Neural-network predictions (not calculations):

Formula	Theory	Free energy of segregation to grain boundaries [eV]
Li in Ag at 750 K	ML-DFT-r2SCAN	-0.09
Ru alloyed with H (T = 600 K)	ML-DFT-r2SCAN	-0.50
Te in Cu at 750 K	ML-DFT-r2SCAN	-0.92
Ni alloyed with Ir (T = 400 K)	ML-DFT-r2SCAN	-0.23
Ag alloyed with Ba (T = 850 K)	ML-DFT-r2SCAN	-1.30
Rh alloyed with Be (T = 650 K)	ML-DFT-r2SCAN	-0.59
Rh alloyed with Zn (T = 700 K)	ML-DFT-r2SCAN	-0.24
Ir alloyed with H (T = 600 K)	ML-DFT-r2SCAN	-0.57
Ru alloyed with Ti (T = 400 K)	ML-DFT-r2SCAN	-0.28
Ti alloyed with Tl (T = 800 K)	ML-DFT-r2SCAN	-0.33
Co alloyed with Pt (T = 700 K)	ML-DFT-r2SCAN	-0.30
Mn in Ta at 700 K	ML-DFT-r2SCAN	-0.70
Mo alloyed with Mn (T = 400 K)	ML-DFT-r2SCAN	-0.44
Mo alloyed with Zn (T = 700 K)	ML-DFT-r2SCAN	-0.54
Mo alloyed with H (T = 900 K)	ML-DFT-r2SCAN	-0.79
Pt alloyed with Bi (T = 550 K)	ML-DFT-r2SCAN	-0.72
Pd alloyed with K (T = 550 K)	ML-DFT-r2SCAN	-0.98
Ag alloyed with Hg (T = 700 K)	ML-DFT-r2SCAN	-0.13
Ti alloyed with F (T = 850 K)	ML-DFT-r2SCAN	-0.15
Ti alloyed with Pt (T = 900 K)	ML-DFT-r2SCAN	-0.42
P in Al at 550 K	ML-DFT-r2SCAN	-0.59
Pt alloyed with K (T = 600 K)	ML-DFT-r2SCAN	-1.30
Au alloyed with Ga (T = 800 K)	ML-DFT-r2SCAN	-0.29
Hf in Ni at 600 K	ML-DFT-r2SCAN	-0.90
Ti-doped hcp-Co at 900 K	ML-DFT-r2SCAN	-0.30
Mn in Cu at 800 K	ML-DFT-r2SCAN	-0.23
Ni alloyed with Zn (T = 550 K)	ML-DFT-r2SCAN	-0.17
Mo alloyed with Fe (T = 550 K)	ML-DFT-r2SCAN	-0.64
Sn in Ru at 600 K	ML-DFT-r2SCAN	-0.70
Al alloyed with S (T = 750 K)	ML-DFT-r2SCAN	-1.03
Al alloyed with C (T = 800 K)	ML-DFT-r2SCAN	-0.45
Al alloyed with O (T = 650 K)	ML-DFT-r2SCAN	-0.31